Surrogate-model predictions

Ru(0001)–ZnF$_2$(110) interface by ML-r²SCAN+rVV10 (remark: this method failed a lab check: a work of adhesion's change between two substrates) => ideal work of separation (W$_{sep}$) 0.93 J m⁻²
SrO(100) on a TiS$_3$(001) substrate by ML-r²SCAN+rVV10 => separation work 0.47 J m⁻²
P-6m2 WC(10-11) on P63/mcm Zr5Al3C(10-10) by ML-r²SCAN+rVV10 => separation work 3.99 J m⁻²
Cu$_3$TaS$_4$(110) on an YTaO$_4$(001) substrate by ML-r²SCAN+rVV10 => separation work 0.76 J m⁻²
YbPd(110) on a Zn$_2$SnO$_4$(010) [spinel (110)] substrate by ML-r²SCAN+rVV10 (remark: this method failed a lab check: work of separation) => separation work 3.19 J m⁻²
MoB$_2$(10-14) on a BaAgP(0001) substrate by ML-r²SCAN+rVV10 (remark: this method failed a lab check: work of separation) => separation work 1.12 J m⁻²
Pnma GeS(001) on Cmcm CaPtO3(110) by ML-r²SCAN+rVV10 => separation work 1.79 J m⁻²
Fd-3m ZrW2(110) on P-43m Cu3TaS4(110) by ML-r²SCAN+rVV10 (remark: this method failed a lab check: work of separation) => separation work 3.07 J m⁻²
Mg(10-11) on a Ti$_2$C(100) substrate by ML-r²SCAN+rVV10 => separation work 2.37 J m⁻²
TaS$_2$(0001) on a FeNi$_3$(111) substrate by ML-r²SCAN+rVV10 => separation work 2.01 J m⁻²
Zr$_2$Ni(211) on a Rh(110) substrate by ML-r²SCAN+rVV10 => separation work 5.72 J m⁻²
P63/mmc Re(0001) on P6422 TaSi2(10-11) by ML-r²SCAN+rVV10 => separation work 4.22 J m⁻²
Pm-3m ScPd3(111) on P63mc MoN(11-20) by ML-r²SCAN+rVV10 => separation work 3.5 J m⁻²
YbIn(111) on a hexagonal La(0001) substrate by ML-r²SCAN+rVV10 => separation work 2.09 J m⁻²
SmSI(0001) on a CuPN$_2$(100) substrate by ML-r²SCAN+rVV10 => separation work 0.38 J m⁻²
CrB$_4$(101) on a LaMg$_3$(100) substrate by ML-r²SCAN+rVV10 => separation work 3 J m⁻²
P63/mcm Nb5N6(10-12) on I4/mcm Ta5Si3(110) by ML-r²SCAN+rVV10 => separation work 4.02 J m⁻²
TiRe(110) on a Sn(100) substrate by ML-r²SCAN+rVV10 => separation work 3.51 J m⁻²
hexagonal La(0001) on a Mn$_5$Ge$_3$(10-10) substrate by ML-r²SCAN+rVV10 => separation work 2.51 J m⁻²
CoSb$_3$(110) on a CdTe(110) substrate by ML-r²SCAN+rVV10 => separation work 0.85 J m⁻²
AgMg(110)–Zr-terminated CaZrO$_3$(010) interface by ML-r²SCAN+rVV10 (remark: this method failed a lab check: a work of adhesion's change between two substrates) => ideal work of separation (W$_{sep}$) 1.1 J m⁻²
CoGe$_2$(110) on a CoAl(110) substrate by ML-r²SCAN+rVV10 => separation work 3.38 J m⁻²
HfO$_2$(010) [Pbca] on an ilmenite-type CaSnO$_3$(01-12) substrate by ML-r²SCAN+rVV10 => separation work 1.8 J m⁻²
Ta$_5$Ge$_3$(110) on a MgWO$_4$(010) substrate by ML-r²SCAN+rVV10 (remark: this method failed a lab check: work of separation) => separation work 1.54 J m⁻²
ZrRu(111) on a ZrC(100) substrate by ML-r²SCAN+rVV10 => separation work 3.05 J m⁻²
NbSb$_2$(20-1) on a Pd$_4$Se(110) substrate by ML-r²SCAN+rVV10 => separation work 2.87 J m⁻²
Cd(0001) on Nb-ended NbB2(0001) (aluminium diboride structure) by ML-r²SCAN+rVV10 (remark: this method has passed no lab check, and failed one on pairs that react) => ideal work of separation (W$_{sep}$) 3.21 J m⁻²
ZrB$_{12}$(100) on a rhombohedral LaAlO$_3$(01-12) substrate by ML-r²SCAN+rVV10 (remark: this method failed a lab check: work of separation) => separation work 2.36 J m⁻²
HgCdTe$_2$(112) [zincblende (110)] on a RuSi(110) substrate by ML-r²SCAN+rVV10 => separation work 1.54 J m⁻²
Mo(110)–polar orthorhombic hafnia-type HfO$_2$(210) interface by ML-r²SCAN+rVV10 (remark: this method failed a lab check: a work of adhesion's change between two substrates) => ideal work of separation (W$_{sep}$) 1.8 J m⁻²
LuRh$_2$(111) on a NiSb(0001) substrate by ML-r²SCAN+rVV10 => separation work 3.46 J m⁻²
Nb$_3$S$_4$(10-10) on a TiSi$_2$(111) [Fddd] substrate by ML-r²SCAN+rVV10 => separation work 1.58 J m⁻²